Machine-learning estimates, not calculations

1. beta-Ga2O3 (C2/m), Lu on Ga's site next to Se on O's site: ML-estimated HSE06 hybrid DFT binding energy of the complex (energy released on pairing) for n-type limit, E$_F$ = E$_c$ -0.3 eV
2. alpha-Al$_2$O$_3$ (R$\bar{3}$c), ($\mathrm{Cl_{O}}$–$\mathrm{W_{Al}}$) defect complex: ML-HSE06 hybrid DFT binding energy of the complex (energy released on pairing) for neutral defects 2.72 eV